Output of a DFT surrogate for known or invented materials (not calculations).

La₂CuGa₃(0001) surface (P6̄m2) / ML-r²SCAN / E_surf: 1.2 J m-2
As4Mg5 (P42/nmc), (102) surface / ML-r2SCAN+rVV10 / E_surf: 0.7 J m-2
MgZn₂Se₃(133̄) surface (Cc) / ML-r2SCAN+rVV10 / E_surf: 0.6 J m-2
SrCaLuTaO6 (F-43m), (110) surface / ML-r²SCAN / E_surf: 1.3 J m-2
VFe4Ni (P3m1), (12-32) surface / ML-r²SCAN / E_surf: 2.6 J m-2
antiperovskite YPd₃B(211) surface / ML-r2SCAN+rVV10 / E_surf: 1.5 J m-2
CoGa₂O₂(PO₄) (C2/m), (131) face / ML-r²SCAN / E_surf: 0.8 J m-2
Ba₄In₂Te₂Se₅(100) surface (P4/mbm) / ML-r2SCAN+rVV10 / E_surf: 0.6 J m-2